Surrogate-model predictions for real and hypothetical materials (not first-principles results):

ML-r²SCAN+rVV10 run on ordered Ga0.2Al0.8As (Imm2), (010) facet finished: surface energy per unit area = 0.9 J m⁻²
ML-r2SCAN meta-GGA run on Ba4Cd3GdS9 (Pm-3n), (310) facet finished: surface energy per unit area = 0.5 J m⁻²
ML-r2SCAN meta-GGA run on CaSiO3 (R3c), (02-21) surface finished: surface energy per unit area = 1.0 J m⁻²
ML-DFT-LDA run on Co2In6Ru3Ti4U24 (Pmmm), (001) facet finished: surface energy per unit area = 2.0 J m⁻²